Approximate values from a learned model for materials that may not exist (not calculations).

ML-DFT-r2SCAN run on Cu2Al5 in No. 15 finished: plasma frequency = 6.12 eV
ML-r2SCAN+rVV10 run on tetragonal MoO2(100)/cubic LaPb3(110) (remark: this method failed a lab check) finished: work of separation = 1.52 J/m²
ML-r2SCAN+rVV10 run on Os(0001) on CaF2(111) (fluorite structure) (remark: this method failed a lab check) finished: work of separation = 0.53 J/m²
ML-r2SCAN with HSE06's shift run on amorphous Al0.52Si0.3B0.18O1.65 (remark: a learned potential made the glass; this method failed a lab check) finished: estimated Tauc gap = 6.40 eV
ML-r2SCAN+rVV10 run on ZnGeSb2 in No. 122, neutral Zn vacancy, Zn-rich finished: formation energy = 1.19 eV
ML-r2SCAN+rVV10 run on Re(0001) on Ti-ended Ti3AlC2(0001) (312 MAX structure) (remark: this method failed a lab check) finished: work of separation = 5.20 J/m²
ML-r2SCAN+rVV10 with HSE06 band edges run on P63/mmc V2AlC(0001) on P63/mmc Na3As(0001) (remark: this method failed a lab check) finished: electron barrier = -0.33 eV
ML-DD-RSH-CAM run on GaP in F-43m, Mg on Ga's site (remark: further charges may be stable) finished: transition level above valence band (0/-1) = 0.05 eV
ML-DD-r2SCANH with spin-orbit coupling run on SrCaMnTiO6 in No. 4 finished: estimated band gap = 3.05 eV
an ML model of the study of adsorption in HSE06+D4 (starting from r2SCAN's structures) run on IrPdAs (210) surface in No. 62 finished: adsorption energy of H by HSE06+D4 = -0.87 eV
ML-r2SCAN with HSE06 band edges run on ScH2 on top of Ge(111) (remark: this method failed a lab check) finished: electron barrier = 0.44 eV
ML-r2SCAN+rVV10 with HSE06 band edges run on Fd-3m YNi2(111) on F-43m SiGe(110) (remark: this method failed a lab check) finished: electron barrier = 0.76 eV